Estimates from a network trained on simulations.

We ran ML-r2SCAN+rVV10 on La6Sb2Se3S (space group C2/m) and found that its opaque-surface solar absorptance α_sol is 58.9 %. We ran ML-r²SCAN on MoPd12Sn3 (space group P4/mmm) and found that its opaque-surface solar absorptance α_sol is 36.0 %. We ran ML-r²SCAN on SrNiZn2Ga (space group P4/mmm) and found that its opaque-surface solar absorptance α_sol is 49.2 %. We ran ML-r²SCAN on Ba2PdAg (space group P4/mmm) and found that its opaque-surface solar absorptance α_sol is 52.3 %. We ran ML-r²SCAN on Au3Ga (space group Pnma) and found that its opaque-surface solar absorptance α_sol is 27.1 %. When Ca2Y2Ni3Sn5Ir2 (space group R3m) is calculated with ML-r²SCAN, the opaque-surface solar absorptance α_sol is 46.2 %. We ran ML-r²SCAN on WMo2Al (space group Ama2) and found that its opaque-surface solar absorptance α_sol is 39.2 %. We ran ML-r²SCAN on Y2In4Mn3 (space group Cmce) and found that its opaque-surface solar absorptance α_sol is 41.0 %.